# Machine-learning estimates for possibly hypothetical materials

| compound | symmetry | system | method | migration barrier [eV] |
|---|---|---|---|---|
| cupric oxide | Fm-3m | copper vacancy (V$_\text{Cu}$) diffusion, ion charge: 2, path: the easiest | ML-HSE06 on a learned potential's paths | 0.93 |
| Fe3RhN | Pm-3m | N migration by the vacancy mechanism, path: the easiest | ML-r2SCAN on a learned potential's paths | 2.72 |
| Fe$_3$O$_4$P | P-3m1 | iron vacancy (V$_\text{Fe}$) diffusion, ion charge: 1, path: the easiest | ML-r2SCAN on a learned potential's paths | 0.82 |
| N$_3$Nb$_2$S$_3$Ta | P2$_1$/c | sulfur vacancy (V$_\text{S}$) diffusion, ion charge: -2, path: the easiest | ML-r2SCAN on a learned potential's paths | 1.34 |
| Np6BiSe4 | Cmcm | Se migration by the vacancy mechanism, path: the easiest | ML-r2SCAN on a learned potential's paths | 1.65 |
| CaGeO$_4$ | P-1 | diffusion of interstitial calcium, ion charge: 2, path: the easiest | ML-r2SCAN on a learned potential's paths | 0.53 |
| calcium metaplumbate | Pm-3m | calcium vacancy (V$_\text{Ca}$) diffusion, ion charge: 2, path: the easiest | ML-HSE06 on a learned potential's paths | 1.34 |
| AgLaZr$_2$ | R-3m | diffusion of interstitial silver, ion charge: 1, path: the easiest | ML-r2SCAN on a learned potential's paths | 0.30 |
| Cu2AuPS4 | I-42m | P migration by the interstitial mechanism, charge: 1, path: the easiest | ML-r2SCAN on a learned potential's paths | 0.73 |
| Cu2(PSe4)F | C2/c | F migration by the vacancy mechanism, charge: -1, path: the easiest | ML-r2SCAN on a learned potential's paths | 0.79 |
| AcO$_3$Y | Pnma | actinium vacancy (V$_\text{Ac}$) diffusion, ion charge: 3, path: the easiest | ML-HSE06 on a learned potential's paths | 3.21 |
| Sr5Nb4O15 | P-3m1 | O migration by the vacancy mechanism, charge: -2, path: the easiest | ML-r2SCAN on a learned potential's paths | 0.86 |
| Ba$_2$F$_6$HfMn$_2$OS$_2$ | P2$_1$/m | fluorine vacancy (V$_\text{F}$) diffusion, ion charge: -1, path: the easiest | ML-r2SCAN on a learned potential's paths | 0.41 |
| Nb$_5$Pt$_6$ | P6$_3$/mcm | platinum vacancy (V$_\text{Pt}$) diffusion, path: the easiest | ML-r2SCAN on a learned potential's paths | 2.01 |
| GeO$_{16}$Ru$_7$ | Immm | oxygen vacancy (V$_\text{O}$) diffusion, path: the easiest | ML-r2SCAN on a learned potential's paths | 1.56 |
| Ca3BeS4 | I-42m | S migration by the interstitial mechanism, path: the easiest | ML-r2SCAN on a learned potential's paths | 0.57 |
| AlIr$_2$Mn | I4mm | diffusion of interstitial iridium, path: the easiest | ML-r2SCAN on a learned potential's paths | 0.62 |
| MgP$_2$ | P4$_3$2$_1$2 | magnesium vacancy (V$_\text{Mg}$) diffusion, ion charge: 2, path: the easiest | ML-r2SCAN on a learned potential's paths | 0.73 |
| AgGaS$_4$Si | I-4 | diffusion of interstitial gallium, ion charge: 1, path: the easiest | ML-r2SCAN+rVV10 on a learned potential's paths | 0.82 |
| LiZn2GaSe4 | I-42m | Li migration by the interstitial mechanism, charge: 1, path: the easiest | ML-HSE06 on a learned potential's paths | 0.46 |
| Cu$_2$O$_2$Sr | P1 | copper vacancy (V$_\text{Cu}$) diffusion, ion charge: 1, path: the easiest | ML-r2SCAN on a learned potential's paths | 0.68 |
| AlO$_5$Sr$_2$Y | P6$_3$/mmc | strontium vacancy (V$_\text{Sr}$) diffusion, ion charge: 2, path: the easiest | ML-r2SCAN on a learned potential's paths | 1.46 |
| O$_6$Pt$_2$Ti | Pbcn | oxygen vacancy (V$_\text{O}$) diffusion, ion charge: -2, path: the easiest | ML-HSE06 on a learned potential's paths | 1.50 |
| cesium tetrafluoroborate | Pnma | cesium vacancy (V$_\text{Cs}$) diffusion, ion charge: 1, path: the easiest | ML-r2SCAN on a learned potential's paths | 0.54 |
| Cr$_2$MgPd$_6$Pt$_3$ | P-6 | palladium vacancy (V$_\text{Pd}$) diffusion, path: the easiest | ML-r2SCAN on a learned potential's paths | 1.13 |
| GeIn$_2$Pd$_5$ | Pbam | palladium vacancy (V$_\text{Pd}$) diffusion, path: the easiest | ML-r2SCAN on a learned potential's paths | 0.88 |
| Mg$_2$Rh$_3$Zn | Cmmm | rhodium vacancy (V$_\text{Rh}$) diffusion, path: the easiest | ML-r2SCAN on a learned potential's paths | 1.86 |
| lanthanum dioxymonocyanamide | P-3m1 | oxygen vacancy (V$_\text{O}$) diffusion, ion charge: -2, path: the easiest | ML-HSE06 on a learned potential's paths | 0.55 |
| Cd$_2$CrNbS$_6$ | C2/m | diffusion of interstitial cadmium, ion charge: 2, path: the easiest | ML-HSE06 on a learned potential's paths | 0.60 |
| Mg3Se2S | P63/mmc | Se migration by the vacancy mechanism, charge: 2, path: the easiest | ML-r2SCAN+rVV10 on a learned potential's paths | 1.47 |
| ordered VW$_{0.5}$Mo$_{2.5}$ | I4/mmm | tungsten vacancy (v$_\text{W}$) diffusion, path: the easiest | ML-r2SCAN on a learned potential's paths | 2.26 |
| Mg$_2$O$_3$Y | Immm | diffusion of interstitial oxygen, path: the easiest | ML-r2SCAN on a learned potential's paths | 0.94 |